# Output of a DFT surrogate (not calculations)

Zr3GeO8(101)/SrS(100) stack
functional: ML-r²SCAN+rVV10
remark: this method failed a lab check
interface separation energy: 1.11 J/m2

AuZn(110)/TiPtSn(100) stack
functional: ML-r²SCAN+rVV10
remark: this method failed a lab check
interface separation energy: 2.38 J/m2

BaZrN2(001)/Sc2Te3(001) stack
functional: ML-r²SCAN+rVV10
remark: this method failed a lab check
interface separation energy: 0.82 J/m2

SnO2(100)/CuBr(110) stack
functional: ML-r²SCAN+rVV10
remark: this method failed a lab check
interface separation energy: 0.50 J/m2

SrMoO4(001)/InBi(001) stack
functional: ML-r²SCAN+rVV10
remark: this method failed a lab check
interface separation energy: 0.33 J/m2

BaPd(010)/Ge(100) stack
functional: ML-r²SCAN+rVV10
remark: this method failed a lab check
interface separation energy: 1.51 J/m2

Na2HgO2(001)/tetragonal YSi2(001) stack
functional: ML-r²SCAN+rVV10
remark: this method failed a lab check
interface separation energy: 1.46 J/m2

P6/mmm ZrB2(0001) on P63/mmc La(0001)
functional: ML-r²SCAN+rVV10
remark: this method failed a lab check
interface separation energy: 4.77 J/m2

GeAsSe(001)/HfS2(0001) stack
functional: ML-r²SCAN+rVV10
remark: this method failed a lab check
interface separation energy: 0.23 J/m2

Cu(111)/TiO2(110) (P42/mnm) stack
functional: ML-r²SCAN+rVV10
remark: this method failed a lab check
interface separation energy: 0.94 J/m2

Sc2C(01-11)/Bi2Se3O10(100) stack
functional: ML-r²SCAN+rVV10
remark: this method failed a lab check
interface separation energy: 4.42 J/m2

P-6m2 InSe(0001) on R-3m B6P(10-11)
functional: ML-r²SCAN+rVV10
remark: this method failed a lab check
interface separation energy: 0.92 J/m2

Rh2P(110)/Cd2GeAs4(100) stack
functional: ML-r²SCAN+rVV10
remark: this method failed a lab check
interface separation energy: 1.84 J/m2

Fm-3m TiN(100) on Pna21 BeSiN2(010)
functional: ML-r²SCAN+rVV10
remark: this method failed a lab check
interface separation energy: 1.65 J/m2

NiO(100)/TaB(111) stack
functional: ML-r²SCAN+rVV10
remark: this method failed a lab check
interface separation energy: 2.73 J/m2

ScVO4(101)/Ge(100) stack, fit 2
functional: ML-r²SCAN+rVV10
remark: this method failed a lab check
interface separation energy: 0.74 J/m2

cubic TaN(100)/ZnSe(110) stack
functional: ML-r²SCAN+rVV10
remark: this method failed a lab check
interface separation energy: 0.97 J/m2

Ta3Al2C(110)/BaTiF6(01-12) stack
functional: ML-r²SCAN+rVV10
remark: this method failed a lab check
interface separation energy: 0.99 J/m2

BaSe(100)/Li2Te(111) stack
functional: ML-r²SCAN+rVV10
remark: this method failed a lab check
interface separation energy: 0.55 J/m2

F-43m BeS(110) on P63/mmc WSe2(0001)
functional: ML-r²SCAN+rVV10
remark: this method failed a lab check
interface separation energy: 0.26 J/m2

P-3m1 CaMg2Bi2(0001) on C2/c Li3TaO4(001), fit 2
functional: ML-r²SCAN+rVV10
remark: this method failed a lab check
interface separation energy: 0.82 J/m2

TiW(110) [bcc (110)]/RbHoO2(10-11) stack
functional: ML-r²SCAN+rVV10
remark: this method failed a lab check
interface separation energy: 1.10 J/m2

Pm-3m SrTiO3(100) on Fm-3m TiC(100)
functional: ML-r²SCAN+rVV10
remark: this method failed a lab check
interface separation energy: 1.85 J/m2

Pnnm In4Se3(010) on I-42d CuInS2(101), fit 2
functional: ML-r²SCAN+rVV10
remark: this method failed a lab check
interface separation energy: 0.51 J/m2

MgAl2C2(10-11)/ZnAs(010) stack
functional: ML-r²SCAN+rVV10
remark: this method failed a lab check
interface separation energy: 0.82 J/m2

InGaN2(100) [wurtzite (11-20)]/CdP2(100) stack, fit 2
functional: ML-r²SCAN+rVV10
remark: this method failed a lab check
interface separation energy: 1.21 J/m2

P63mc MoN(11-20) on P6/mmm SrAg5(10-10)
functional: ML-r²SCAN+rVV10
remark: this method failed a lab check
interface separation energy: 2.14 J/m2

YCuO2(11-20)/hexagonal MoTe2(0001) stack
functional: ML-r²SCAN+rVV10
remark: this method failed a lab check
interface separation energy: 0.47 J/m2

P-4m2 InGaSb2(001) [zincblende (100)] on F-43m ZnSe(110)
functional: ML-r²SCAN+rVV10
remark: this method failed a lab check
interface separation energy: 0.40 J/m2

CdP2(010)/AlN(10-10) stack, fit 2
functional: ML-r²SCAN+rVV10
remark: this method failed a lab check
interface separation energy: 1.27 J/m2

Li(100)/Rb2SnCl6(110) stack
functional: ML-r²SCAN+rVV10
remark: this method failed a lab check
interface separation energy: 1.87 J/m2

ZrAl3(001)/Pb2ZrTiO6(110) [perovskite (100)] stack
functional: ML-r²SCAN+rVV10
remark: this method failed a lab check
interface separation energy: 2.01 J/m2